# Output of a DFT surrogate for materials that may not exist (not simulated directly)

Crystal	Symmetry	Method	Smallest principal plasma frequency [eV]
tetragonal Ba3Ca4Pd6Au4	I-42m, No. 121	ML-r²SCAN	2.38
trigonal GeTlSe	P3m1, No. 156	ML-r2SCAN+rVV10	2.74
SrCoGa3	I4mm	ML-r²SCAN	2.74
orthorhombic Au3Al2	Pnma, No. 62	ML-r²SCAN	4.05